C3Ba2Bi4 [P21/c] was studied in ML-r2SCAN+rVV10, where its formation energy per atom equals -0.41 eV/atom.